Throughout this document, values are a machine-learned model's estimates of what the named functional would produce, not calculations or measurements. Some random noise has been added.

ML-estimated DFT-r2SCAN predicts the interfacial dopant segregation energy for an interface between Mo3Ge and Si(100) containing an interstitial boron atom (remark: an idealized interface) to be -4.0 eV.
System: an interstitial tantalum atom at the interface of Si(100) with an overlayer of HfRu (remark: an idealized interface); functional: ML-estimated DFT-r2SCAN; dopant segregation energy (positive if the dopant prefers the semiconductor interior to every interface site): -1.8 eV.
We consider one tungsten atom in an interstitial position at the plane of contact between Nb3Ir and Si(111) (remark: an idealized interface), for which the ML-estimated DFT-r2SCAN segregation energy per atom (most stable interface position minus a position inside the semiconductor) is about -2.68 eV.
The ML-estimated DFT-r2SCAN functional places the solute segregation energy (energy with the dopant at its preferred interface site less that with it in the semiconductor) for the Mo8P5/Si(111) interface with an interstitial lithium atom (remark: an idealized interface) at about -1.17 eV.
Within ML-estimated DFT-r2SCAN, the segregation energy (best interface site versus semiconductor bulk, negative values favour pile-up) for an interface between Gd3Si5 (AlB2 type with ordered vacancies) and Ge(110) containing a substitutional phosphorus atom (remark: an idealized interface) comes to -1.6 eV.
As for an interface between a-Al2Hf2O7 and Si(100) containing one phosphorus atom in place of a host Si atom (remark: an idealized interface; a learned potential made the glass), the segregation energy per atom (most stable interface position minus a position inside the semiconductor) with ML-estimated DFT-r2SCAN comes out at -0.8 eV.
Turning to germanium on a host lattice site in the interfacial region of RhSi (FeSi type)/Si(100) (remark: an idealized interface), the ML-estimated DFT-r2SCAN segregation energy (final minus initial energy as the dopant leaves the semiconductor interior for the best interface site) amounts to -0.23 eV.
If ML-estimated DFT-r2SCAN is used for an interface between Eu (bcc) and Ge(100) containing a single molybdenum interstitial (remark: an idealized interface), the resulting best-site segregation energy (interface minus semiconductor interior) is about -3.76 eV.
Entry for a single molybdenum interstitial at the plane of contact between Mg and Si(100) (remark: an idealized interface): ML-estimated DFT-r2SCAN interface segregation energy (lowest-energy interface site minus semiconductor bulk site) = -1.3 eV.
